Output of a DFT surrogate for known or invented materials.

## BaNbTe₃ in P6₃/mmc
ML-r2SCAN, from the Fermi surface results
mean plasma frequency: 2.15 eV

## Ca₃In₂As₄ in C2/c, Inᵢ center
ML-r2SCAN with HSE06 band edges results
remark: further charges may be stable
transition level above valence band (+1/0): 1.04 eV